Machine-learning estimates, not calculations

## monoclinic hafnium dioxide (No. 14), vanadium interstitial complexed with a copper interstitial
ML-estimated DFT-HSE06 results
remark: shallow levels aren't counted
charge-state transition level (3+/4+) referenced to the VBM: 2.31 eV

## 3C-SiC (F-43m), N on Si's site next to Ti on C's site
estimated DFT-HSE06 results
remark: shallow levels aren't counted
charge-state transition level (2+/3+) referenced to the VBM: 0.05 eV

## monoclinic zirconium oxide (No. 14), zirconium interstitial complexed with a gallium atom occupying a zirconium lattice site
ML-DFT-HSE06 results
remark: shallow levels aren't counted
charge-state transition level (2+/3+) referenced to the VBM: 3.39 eV